Surrogate-model predictions

With estimated HSE06, we obtain for Hf occupying one Si site paired with Li on the Zr sublattice at nearest-neighbour distance in zircon (ZrSiO4) a defect-pair binding energy for Hf_Si(0) + Li_Zr(-1) → Hf_Si–Li_Zr(-1) of 0.67 eV.

Calculations on a Be_Zr substitution paired with an extra, interstitial Zr atom in monoclinic ZrO2 with surrogate HSE06 yield a complex binding energy for total charge -2 of 1.56 eV.

With ML-predicted HSE06, we obtain for O on As's site next to interstitial Na in zinc-blende BAs an equilibrium binding energy at the valence band's top of -0.13 eV.

Calculations on substitutional Sr on the Ge site directly beside Bi substituting for Ge in Ge-I with estimated HSE06 yield a binding energy (attraction positive) for Bi_Ge(+1) + Sr_Ge(0) → Bi_Ge–Sr_Ge(+1) of 0.54 eV.

Calculations on the Ga-on-In substitution as a nearest neighbour of one Na atom in an interstitial position in bixbyite In2O3 with ML-HSE06 yield an energy gain upon Ga_In(0) + Na_i(+1) → Ga_In–Na_i(+1) of 0.23 eV.

Calculations on the Fe_Si-P_C pair in 4H-SiC with ML-estimated HSE06 yield a reaction energy gain for Fe_Si(0) + P_C(+1) → Fe_Si–P_C(+1) of 0.53 eV.

With estimated HSE06, we obtain for a Re_Hf substitution next to tungsten on the hafnium site in monoclinic HfO2 a binding energy of the neutral pair of 0.13 eV.

Calculations on a complex of C in place of one O atom and Fe at an Al site in sapphire (Al2O3) with ML-predicted HSE06 yield a pair binding energy at total charge +6 of 0.63 eV.

With estimated HSE06, we obtain for the nearest-neighbour pair of Be at a site normally held by Mo and Se on the S sublattice in 2H-MoS2 (space group P63/mmc) a neutral binding energy of 0.29 eV.

With ML-estimated HSE06, we obtain for B on Al's site next to interstitial Cr in wurtzite AlN (space group P63mc) an energy lowering upon pairing, B_Al(0) + Cr_i(+2) → B_Al–Cr_i(+2) of 1.28 eV.

With ML-estimated HSE06, we obtain for the nearest-neighbour configuration of the Se-on-C substitution and substitutional P on the C site in diamond a binding energy for P_C(+1) + Se_C(0) → P_C–Se_C(+1) of -0.43 eV.

Calculations on Nb at a site normally held by Cd directly beside a single Ge atom replacing Cd in zinc-blende CdTe with estimated HSE06 yield a complex binding energy for total charge 0 of 0.16 eV.

With ML-predicted HSE06, we obtain for a Mn_i interstitial beside an extra, interstitial beryllium atom in diamond cubic Si (space group Fd-3m) a binding energy with pair and constituents neutral of 0.99 eV.

With surrogate HSE06, we obtain for the Lu_B substitutional defect next to Mo substituting for B in bulk hexagonal BN a fixed-charge binding energy for Lu_B(-1) + Mo_B(-1) → Lu_B–Mo_B(-2) of 0.93 eV.

Calculations on interstitial Fe next to interstitial vanadium (V, which isn't a vacancy) in hexagonal La2O3 (space group P-3m1) with surrogate HSE06 hybrid DFT yield a binding energy (Fe_i[0] + vanadium_i[+] → (Fe_i–vanadium_i)[+], energy cost of separating the pair) of 0.6 eV.

Calculations on Mo on Ga's site next to interstitial Li in wurtzite GaN with surrogate HSE06 yield a binding energy (positive if they attract) (Mo_Ga(0) + Li_i(+1) + e⁻ → Mo_Ga–Li_i(0)) of 0.41 eV.

With ML-HSE06, we obtain for the Y-on-Ga substitution paired with interstitial Li at nearest-neighbour distance in 3C-GaP a binding energy of the pair in charge state +1 of 0.13 eV.

With ML-predicted HSE06, we obtain for Ge on Ga's site next to interstitial H in zinc-blende GaAs (space group F-43m) a binding energy for Ge_Ga(+1) + H_i(+1) → Ge_Ga–H_i(+2) of -0.33 eV.

Calculations on Ag on Ti's site next to Y on Ti's site in anatase TiO2 with surrogate HSE06 yield a binding energy (positive if they attract) (Ag_Ti(-3) + Y_Ti(-1) → Ag_Ti–Y_Ti(-4)) of -0.2 eV.

With surrogate HSE06, we obtain for a complex of Li at an interstitial site and Si occupying one Cu site at nearest-neighbour separation in cuprite Cu2O a fixed-charge binding energy for Si_Cu(0) + Li_i(+1) → Si_Cu–Li_i(+1) of 0.19 eV.

Calculations on a C atom occupying a Si site next to N substituting for Si in SiGe, ordered as zinc blende (the real alloy is random) with surrogate HSE06 yield a binding energy (positive if they attract) (Fermi level at mid-gap) of 0.17 eV.

With ML-estimated HSE06, we obtain for the O_Zn-Si_Zn complex in InGaZnO4 (space group P2/m) (an ordered alloy) a neutral complex dissociation energy of 2.3 eV.

With ML-predicted HSE06, we obtain for the 1NN complex of the H_i defect with one H atom in an interstitial position in α-quartz GeO2 (space group P3121) a defect-pair binding energy for H_i(-1) + H_i(+1) → H_i–H_i(0) of 2.64 eV.

With ML-HSE06, we obtain for N replacing a S atom paired with Nb at a Zn site in zinc-blende ZnS (space group F-43m) a binding energy (positive if they attract) (N_S(-1) + Nb_Zn(+1) → N_S–Nb_Zn(0)) of 0.95 eV.